Approximate values: calculated results with some random noise added.

Note that the approximate DFT-r2SCAN highest transition state energy for dopant hopping for migration of the Nb_Ag–V_Ag pair in metallic silver is 0.9 eV.
Approximate DFT-HSE06 predicts the ε(-1/-2) − Ev for chlorine incorporated on the oxygen sublattice complexed with calcium incorporated on the zirconium sublattice in monoclinic zirconium(IV) oxide (P21/c, #14) to be about 5.20 eV.
Approximate DFT-HSE06 | the Si0.5Ge0.5/Ge(001) heterojunction with an interfacial Ge or Si atom replaced by As (1.55×10¹⁴ cm⁻²) (remark: the alloy is an ordered stand-in) | energy of segregation to the interface from within Si0.5Ge0.5 | about 0.09 eV
When a nitrogen self-interstitial complexed with phosphorus incorporated on the nitrogen sublattice in gallium mononitride is treated with approximate DFT-HSE06, the binding energy (neutral pair from neutral constituents, positive = bound) is about 0.7 eV.
The predicted highest transition state energy for dopant hopping for P migration by the vacancy mechanism in GaN (P63mc, wurtzite, on N's site, paired with a vacancy of N, charge +1), using approximate DFT-HSE06, is about 3.68 eV.
We consider MgAl2S4 on WS2 (remark: this method failed a lab check: barrier for holes), for which the approximate r2SCAN+rVV10 with HSE06 band edges VBO (WS2 relative to MgAl2S4) is 0.0 eV.
With the approximate DFT-r2SCAN functional, the Em in the (0 0 1) plane for interstitial gallium (Ga_i) diffusion in lanthanum sesquioxide (P-3m1, #164, hexagonal, 1+ charge state) works out to about 1.85 eV.
For antiperovskite Sr3BiN(110) on a trigonal Er2O2Se(01-11) substrate (remark: 4f levels left out), approximate r2SCAN+rVV10 with HSE06 band edges gives the CBO (Sr3BiN relative to Er2O2Se) as 0.02 eV.
With the approximate DFT-r2SCAN functional, the ε(-2/-3) − Ev for an oxygen vacancy complexed with carbon incorporated on the oxygen sublattice in sapphire (aluminum(III) oxide) (remark: the host may rearrange around C_O–v_O(-2); the host may rearrange around C_O–v_O(-3); a lower state of C_O–v_O(-3) may be missing) works out to about 7.36 eV.
Approximate DFT-r2SCAN puts the energy of segregation to the interface from within AlAs for the Bi-on-As substitutional defect at the interface of AlAs on (001)-oriented GaAs (0.78×10¹⁴ cm⁻²) at -0.44 eV.
If you need the VBO (GaAs0.9375P0.0625 relative to In0.0625Al0.9375As) for the GaAs0.9375P0.0625/In0.0625Al0.9375As heterojunction, pseudomorphic on In0.0625Al0.9375As(001), approximate HSE06 with spin–orbit coupling gives 0.47 eV.
Method: approximate r2SCAN (VASP, relaxed); property: change in electron Schottky barrier height; structure: S substituting for Si in atomic layer 1 of the interface between amorphous Ti0.33Si0.67 and Si (site 2, coordinated by 1 Ti and 4 Si, sample 3); value: about -0.36 eV.
What does approximate DFT-HSE06 give for the binding energy (neutral pair from neutral constituents, positive = bound) of boron incorporated on the silicon sublattice complexed with boron incorporated on the germanium sublattice in zinc-blende SiGe (alloy in an ordered configuration) (remark: B_Si(-1) can rearrange into a lower defect)? about -1.19 eV.
